Surrogate-model predictions

At the ML-predicted HSE06 level, the (B_{Hf} + W_{Hf}) complex in monoclinic hafnium oxide (space group P21/c, No. 14) shows a binding energy (positive if they attract) (B_Hf(+1) + W_Hf(+2) → B_Hf–W_Hf(+3)) of 0.25 eV.
According to ML-HSE06, interstitial N (N_{i}) diffusion in gallium phosphide (GaP) (q=+1) has a migration barrier of 1.56 eV.
At the ML-estimated HSE06 level, the (B_{C} + N_{i}) complex in 4H-silicon carbide (remark: shallow levels aren't counted) shows a transition level below conduction band (+2/+1) of 2.15 eV.
According to estimated HSE06, the (Fe_{Zr} + Se_{O}) complex in monoclinic zirconia (remark: shallow levels aren't counted) has a transition level above valence band (-1/-2) of 3.38 eV.
According to ML-predicted HSE06, the (Sc_{Ga} + Si_{As}) complex in gallium arsenide (GaAs) has a binding energy (positive if they attract) (Sc_Ga(0) + Si_As(-1) → Sc_Ga–Si_As(-1)) of -0.11 eV.
According to ML-HSE06, the (Be_{Al} + Vac_{Al}) complex in alpha-alumina has a binding energy (positive if they attract) (between neutral defects) of 1.04 eV.
At the estimated HSE06 level, the (Li_{Si} + Sc_{Si}) complex in low quartz (silica) shows a binding energy (positive if they attract) (Fermi level at the conduction band's bottom) of -2.01 eV.
According to ML-predicted HSE06, the (Ba_{Ga} + Ti_{Ga}) complex in IGZO (InGaZnO4) (space group P2/m, No. 10) (chemically ordered alloy) (remark: shallow levels aren't counted) has a transition level above valence band (+1/0) of 0.85 eV.